1. monoclinic BFO (Pm, No. 6): ML-r2SCAN+rVV10 valence-band separation E_v1 − E_v2 0.183 eV
2. orthorhombic BiCaO₆VZn (Ama2, No. 40): ML-r2SCAN valence-band separation E_v1 − E_v2 0.050 eV
3. monoclinic F₁₂Ga₂N₂O₂Zr (Pc, No. 7): ML-r2SCAN+rVV10 valence-band separation E_v1 − E_v2 0.001 eV
4. triclinic H₂₂N₁₀ (P-1, No. 2): ML-r2SCAN+rVV10 valence-band separation E_v1 − E_v2 0.031 eV
5. triclinic AuCl₂ (P-1, No. 2): ML-r2SCAN+rVV10 valence-band separation E_v1 − E_v2 0.300 eV
6. C13H15O4P (P21): ML-r2SCAN+rVV10 valence-band separation E_v1 − E_v2 0.002 eV
7. hexagonal Cd₅ClO₁₂V₃ (P6₃/m, No. 176): ML-r2SCAN valence-band separation E_v1 − E_v2 0.003 eV
8. monoclinic OSe₂ (P2₁, No. 4): ML-r2SCAN+rVV10 valence-band separation E_v1 − E_v2 0.137 eV
9. tetragonal O₁₇RbReTa₂Ti₄ (I4₁/amd, No. 141): ML-r2SCAN valence-band separation E_v1 − E_v2 0.000 eV
10. triclinic C₈H₁₄AgNO₅S (P-1, No. 2): ML-r2SCAN+rVV10 valence-band separation E_v1 − E_v2 0.157 eV
11. monoclinic BaO₂PtSe (P2₁, No. 4): ML-r2SCAN+rVV10 valence-band separation E_v1 − E_v2 0.099 eV
12. BaCa2PbF8 (P2/m): ML-r2SCAN+rVV10 valence-band separation E_v1 − E_v2 1.015 eV
13. C11H9N5O (P21): ML-r2SCAN+rVV10 valence-band separation E_v1 − E_v2 0.001 eV
14. Mg5In12Ge3O29 (C2/c): ML-r2SCAN valence-band separation E_v1 − E_v2 0.002 eV
15. orthorhombic Cr₂O₉W₂ (Pmmn, No. 59): ML-r2SCAN valence-band separation E_v1 − E_v2 0.005 eV
16. monoclinic BrFrHORb (P2₁/m, No. 11): ML-r2SCAN+rVV10 valence-band separation E_v1 − E_v2 0.002 eV